Estimates, from a fitted model

# ML-estimated transverse sound velocity [km/s]; ML-estimated bulk modulus [GPa]
Sb2O | 2.0 52
K8Zn16.9Cu1.1Sb28 (Pm-3n) | 2.0 39
Re2Ni3IrO12 | 3.0 190
Mg0.8Mn0.2 (P6_3/mmc, hexagonal) | 3.2 47
Cu2Ga0.13Ge0.87Se3 | 2.0 49
Zn2GeSiAs4 | 2.9 74
Ag2Se0.95O0.05 | 1.2 66
Ba3N2 | 1.6 37
Mn2SeH2O5 | 2.6 59
BiIn3 (Pm-3m) | 1.0 39
KGdB4 | 4.2 100
Li2Ag3I3Br2 | 1.1 21
YB4W | 5.0 230
AsPTe3 (R-3) | 1.7 32
Ag0.3Ge0.7 | 1.9 77
Ti2ScTe | 2.9 80
Mg1.84Cd0.16Si0.49Sn0.5Bi0.01 | 3.3 49
ScZnCuO | 3.1 120
Sr6Li2Cr4Si8O29 | 3.6 110
MnSn(BiO3)2 | 2.5 100
Mg2Ge0.44Sn0.22Si0.33Sb0.01 (Fm-3m, cubic) | 3.8 51
Mn4Cu3GeO12 | 3.9 200
Ca3Al2C3O12 | 4.6 120
Gd0.7Y0.3Nb5.7 | 2.1 130
Gd2Ni | 1.5 50
Mn0.6Co0.4 | 3.2 130
Ni4Sb9.64Sn2.36 | 2.3 80
Ba0.75Eu0.25I2 | 1.3 20
SrMn0.96Zn0.04Sb2 | 2.2 43
Ni0.9Pt0.1N0.97 (Fm-3m) | 3.4 210
LuNi0.91Co0.09Sb | 2.6 110
Re0.95Ni0.05 | 2.9 370